These calculated values have been blurred a little, so none is exact.

In the case of a Σ13(134) GB in Rh containing an interstitial F impurity in cavity 2, the segregation energy per defect from approximate r2SCAN+rVV10 (VASP, on a learned potential's structure, coarse mesh) is -2.38 eV.
The segregation energy per defect for a (10-13) grain boundary in Ru with S in hole 1, according to approximate HSE06 (Ansatz, on a learned potential's structure, coarse mesh), is about -1.3 eV.
Entry for the Ir Σ5(210) grain boundary with Si at interstitial site 1: approximate r2SCAN (Ansatz, on a learned potential's structure, grain ang: 15, mesh ang: 48, relaxed ang: 10) segregation energy per defect = -1.66 eV.
The approximate DFT-r2SCAN segregation energy per defect for a Σ13(134) GB in Mo containing an interstitial O impurity in cavity 1 is -2.74 eV.
For the segregation energy per defect for a Σ13(320) grain boundary in Ir with Cl for its roomy atom, the approximate r2SCAN (Ansatz, on a learned potential's structure, grain ang: 15, mesh ang: 24, relaxed ang: 11) value is -3.7 eV.
